{"formula": "Na2Y6Hf3AgO18", "sg": "I4/m", "case": "(112) surface, from the bulk band edges", "xc": "ML-r²SCAN", "ionization energy [eV]": 5.87}
{"formula": "Ba2LuGaTe5", "sg": "I4", "case": "(001) surface, from the bulk band edges", "xc": "ML-HSE", "ionization energy [eV]": 5.27}
{"formula": "orthorhombic Ag2GeO3 (010)/defect chalcopyrite ZnAl2Te4 (001), lattice match 3", "xc": "ML-r²SCAN+rVV10 with HSE06 band edges", "ΔE_v (Ag2GeO3 relative to ZnAl2Te4) [eV]": -0.62}
{"formula": "Ag3Li9As4", "sg": "#121", "xc": "ML-r²SCAN+rVV10", "effective mass of a hole (m*_h) [m_e]": 0.34}
{"formula": "GaAl2Y", "sg": "#115", "xc": "ML-r²SCAN", "estimated energy band gap [eV]": 0.00}
{"formula": "ZnCa2N2", "sg": "#139", "case": "C incorporated on the N sublattice", "xc": "ML-r²SCAN with HSE06 band edges", "remark": "further charges may be stable", "(-1/0) level relative to the valence band maximum [eV]": 0.93}
{"formula": "InCa2Se3F", "sg": "#129", "case": "(001) face, from the bulk band edges", "xc": "ML-r²SCAN", "ionization energy [eV]": 5.78}
{"formula": "cesium hydroxide (CsOH)", "sg": "#62", "case": "N incorporated on the O sublattice", "xc": "ML-r²SCAN with HSE06 band edges", "remark": "further charges may be stable", "(0/+1) level relative to the valence band maximum [eV]": 1.46}
{"formula": "NaYTe2", "sg": "R-3m", "case": "neutral Te vacancy, Te-rich", "xc": "ML-r²SCAN+rVV10", "defect formation energy [eV]": 4.29}
{"formula": "Zr2Si2As2W5", "sg": "Pnma", "xc": "ML-r²SCAN", "shear modulus μ [GPa]": 106}
{"formula": "LaPtNbO6", "sg": "P312", "case": "W on Nb's site", "xc": "ML-r²SCAN with HSE06 band edges", "remark": "further charges may be stable", "(0/+1) level relative to the valence band maximum [eV]": 2.39}
{"formula": "NaSb0.75Ta0.25O3/SrTi0.5Sn0.5O3 on BiScO3(001)", "xc": "an ML model of a dielectric-dependent hybrid + spin-orbit coupling", "remark": "this method failed a lab check", "ΔE_c (SrSn0.5Ti0.5O3 relative to NaTa0.25Sb0.75O3) [eV]": 1.68}
{"formula": "ThNAt", "sg": "#141", "xc": "ML-r²SCAN+rVV10", "effective mass of a hole (m*_h) [m_e]": 0.83}
{"formula": "Ga3VO6", "sg": "Cm", "xc": "ML-r²SCAN+U+rVV10", "shear modulus μ [GPa]": 71}
{"formula": "CoInCr4Se8", "sg": "P-31m", "xc": "ML-r²SCAN", "estimated energy band gap [eV]": 0.00}
{"formula": "Ag4(SO4)Se", "sg": "P-1", "xc": "ML-HSE", "ε_inf": 4.78}